formula, space group, system, method, remark, result
CaSc₂TiO₆, R3, Li incorporated on the Ca sublattice, ML-r2SCAN with HSE06 band edges, further charges may be stable, (+/0) charge transition level above the VBM 1.00 eV
Os(0001)–polar orthorhombic hafnia-type ZrO₂(210) interface, -, -, ML-r2SCAN+rVV10, this method failed a lab check, work of separation W_sep 1.50 J m⁻²